Predictions of a model fitted to DFT for known or invented materials.

ML-r2SCAN+rVV10 predicts that rhombohedral CaLaPTe (R3m, #160) has a ΔHf of -1.8 eV per atom.
ML-HSE06 gives a vacancy on the Sr sublattice (v_Sr) in monoclinic SrGeV2O8 (C2/m, #12) (remark: further charges may be stable) a (0/+) charge transition level above the VBM of 0.9 eV.
ML-r²SCAN predicts that tetragonal Ti10CuSb2Ru6Rh4 (I4/mmm, #139) has a G of 86 GPa.
ML-r²SCAN predicts that the (101) surface plane of tetragonal Fe3Ru2B3 (I-42m, #121) has a work function of 4.6 eV.